Neural-network predictions for materials that may not exist (not calculations).

## Cs2SbF5 [Cmcm]
ML-DFT-r2SCAN results
intensity of the strongest infrared line: 486 km/mol

## O1 P1 Se2 Y3 [No. 12]
ML-DFT-r2SCAN results
intensity of the strongest infrared line: 964 km/mol

## SbTa7O19 [P-6c2]
ML-DFT-r2SCAN results
intensity of the strongest infrared line: 6935 km/mol

## Cd6 Cs10 O15 Zn4 [No. 12]
ML-DFT-r2SCAN results
intensity of the strongest infrared line: 2117 km/mol